Read every value below as a machine-learned estimate of what the stated method would give, not as a calculation or measurement. Some random noise has been added.

For interstitial Na and an extra F atom between lattice sites in adjacent positions in the BAs (F-43m) lattice, the estimated HSE06 association energy (energy released on pairing, with all species neutral) is 2.3 eV.
The entry for a layer of Au(111) on a substrate of La2O3(0001) (A-type sesquioxide structure) with 12.8 H atoms per square nanometre sandwiched between them (remark: not checked against measurements) records the estimated r2SCAN interfacial work of separation as about 0.3 J/m².
Modelling the amorphous HfO2/Si(001) heterointerface hosting substitutional Sn on the Si site (remark: an idealized interface; a learned potential made the glass) with estimated r2SCAN, one finds that the segregation energy (final minus initial energy as the dopant leaves the semiconductor interior for the best interface site) is 0.17 eV.
Property: neutral binding energy (referenced to the two isolated neutral defects, positive if pairing is favoured); system: the Na-on-Si substitution paired with an interstitial Cu atom at nearest-neighbour distance in Si; estimated HSE06 value: 2.4 eV.
We consider Li at an interstitial site where CoSi2 meets Si(111) (remark: an idealized interface), for which the estimated r2SCAN energy of segregation (dopant at the optimal interface site minus dopant in the semiconductor) is -0.3 eV.
Next is the Zn interstitial at the junction of amorphous Al0.5Ca0.5O0.91N0.23 and Si3Ge(001) (remark: an idealized interface; a learned potential made the glass), where estimated r2SCAN puts the energy of segregation (dopant at the optimal interface site minus dopant in the semiconductor) at -2.06 eV.
For hexagonal La2O3 with C at a site normally held by La sitting right next to interstitial Ta, the estimated HSE06 pair binding energy (energy of the isolated neutral defects minus that of the neutral pair) is about 4.1 eV.
Note that the estimated HSE06 total binding energy (fully separated minus clustered, neutral charge states throughout) for the vacancy-centred Te2ZnV cluster in germanium is about 6.1 eV.
Estimated impurity-modified work of separation for an overlayer of Cd(0001) on Al-ended 211 MAX-type Ti2AlN(0001) with a sheet density of 3.7e14 C atoms per cm² at the buried interface (remark: this method has passed no lab check, and failed one on pairs that react) (estimated r2SCAN+rVV10): about 1.0 J/m2.
Estimated r2SCAN puts the work of separation (relaxed, with the impurity staying on whichever surface gives the lower energy) for the interface between Al3Sc(111) and rutile-type IrO2(100) containing 5.7 atoms of N per square nanometre (remark: not checked against measurements) at about 4.63 J/m2.
